Output of a DFT surrogate for materials that may not exist (not calculations).

[ML-r2SCAN] Er2RuAl [P4/mmm]: imaginary part of the interband dielectric function at 3 eV = 15
[ML-r2SCAN] TeMn2Sn2 [C2/m]: imaginary part of the interband dielectric function at 3 eV = 15
[ML-r2SCAN] Mg6Cr2Bi5S7 [P4/mmm]: imaginary part of the interband dielectric function at 3 eV = 8
[ML-r2SCAN+rVV10] Mg2AuBi2 [Ibam]: imaginary part of the interband dielectric function at 3 eV = 18
[ML-r2SCAN] La5BiTe4 [P63/mmc]: imaginary part of the interband dielectric function at 3 eV = 5.2
[ML-r2SCAN] BaPdTh2Ge [I4mm]: imaginary part of the interband dielectric function at 3 eV = 11
[ML-r2SCAN] Y2Nb2Ru [I4/mmm]: imaginary part of the interband dielectric function at 3 eV = 17
[ML-r2SCAN] LaRuAl3 [I4mm]: imaginary part of the interband dielectric function at 3 eV = 12
[ML-r2SCAN] FeCo8S7O [Fm-3m]: imaginary part of the interband dielectric function at 3 eV = 10
[ML-r2SCAN] AgCu2SbSe4 [I-42m]: imaginary part of the interband dielectric function at 3 eV = 6.8
[ML-r2SCAN] Y6Mg23N [Fm-3m]: imaginary part of the interband dielectric function at 3 eV = 9
[ML-r2SCAN] Ni2InSn2Sb2 [R-3m]: imaginary part of the interband dielectric function at 3 eV = 15